Values estimated by a neural network for known or invented materials (not calculations):

ML-r²SCAN run on CaSbO3 (P21/c, No. 14) finished: E_f = -2.2 eV/atom